Approximate values from a learned model (not calculations).

Compound, Space group, Theory, Predicted E_g [eV]
Rb6Cd3Si5Te12Au6S6, "C2, No. 5", ML-HSE06 with spin-orbit coupling, 1.93
TlP (thallium phosphide), "P63mc, No. 186", ML-DD-r2SCANH with spin-orbit coupling, 0.09
Ba4In2Se5, "Pc, No. 7", ML-HSE06, 1.25
Li6Nb2O7, P-1, ML-HSE06, 1.28
LuAgSn2, "P3m1, No. 156", ML-HSE06, 0.00
Cu8Ga7NbO16, "P1, No. 1", ML-HSE06, 1.25
YBi3Mo2O12, "C2/c, No. 15", ML-HSE06, 3.92
Li2ThS3, P3m1, ML-GW (G0W0 from r2SCAN), 4.19
K3ZnBiCN2, P3m1, ML-HSE06, 1.21
YCo12B6, "R-3m, No. 166", ML-HSE06, 0.00
Si28B4C31, "P-43m, No. 215", ML-HSE06, 2.23
Ba7SrMn4O12, Pm, ML-HSE06, 2.88